{"compound": "Au₃La electrode on a-HfO₂, with 4.5 O/nm² at the interface", "method": "ML-r2SCAN", "remark": "a learned potential made the glass; this method failed a lab check", "effective work function [eV]": 4.5}
{"compound": "I4/mmm In(101) on P63/mmc InSe(0001)", "method": "ML-r2SCAN+rVV10 with HSE06 band edges", "remark": "this method failed a lab check", "electron barrier [eV]": -0.3}
{"compound": "InₓGa₁₋ₓAs (x = 0.125)/zinc telluride heterojunction on AlP(110)", "method": "ML-HSE06 + spin-orbit coupling", "remark": "this method failed a lab check", "hole barrier from the first layer into the second [eV]": -0.2}
{"compound": "amorphous Co₃Ta", "method": "ML-r2SCAN", "remark": "a learned potential made the glass", "formation energy [eV/atom]": 0.0}
{"compound": "Nb₃Ir₂SnO", "space_group": "Pnma, No. 62", "system": "neutral vacant O site (Va(O)), oxygen-rich environment", "method": "ML-r2SCAN", "formation energy [eV]": 4.5}
{"compound": "Pd₁₁Sn₄", "space_group": "P4₂/mnm, No. 136", "method": "ML-r2SCAN", "predicted band gap [eV]": 0.0}
{"compound": "elemental chromium (Cr)", "space_group": "Im3̄m, No. 229", "system": "dilute Sb impurity", "method": "ML-r2SCAN", "heat of solution from its element [eV]": 1.2}
{"compound": "germanium carbide (GeC)", "space_group": "Fm3̄m, No. 225", "system": "(311) face", "method": "ML-r2SCAN", "surface energy [J/m2]": 0.7}
{"compound": "lithium orthoarsenate (Li₃AsO₄)", "space_group": "I4̄3m, No. 217", "method": "ML-r2SCAN", "electronic permittivity": 2.9}
{"compound": "Mo(110) on SrO-ended SrTiO3(001) (cubic perovskite structure)", "method": "ML-r2SCAN+rVV10", "remark": "this method failed a lab check", "work of separation [J/m²]": 1.1}
{"compound": "InₓGa₁₋ₓN (x = 0.1875)/InₓGa₁₋ₓN (x = 0.125) heterojunction on In₀.₃₁₂₅Al₀.₆₈₇₅N(0001)", "method": "ML-HSE06 + spin-orbit coupling", "remark": "this method failed a lab check", "electron barrier from the first layer into the second [eV]": 0.2}
{"compound": "YMnP", "space_group": "Pnma", "method": "ML-r2SCAN", "bulk modulus [GPa]": 93}
{"compound": "Te₂PtS₆ homobilayer", "method": "ML-r2SCAN+rVV10", "remark": "this method failed a lab check", "work of separation [J/m²]": 0.30}
{"compound": "CaScIr₂ (001)", "space_group": "P4/mmm, No. 123", "method": "ML-r2SCAN", "work function [eV]": 2.1}
{"compound": "SrVTeO₆", "space_group": "P3̄1c, No. 163", "method": "ML-r2SCAN", "static dielectric constant": 13}
{"compound": "Ba₂ScZr₉", "space_group": "R3̄m, No. 166", "method": "ML-r2SCAN", "predicted band gap [eV]": 0.0}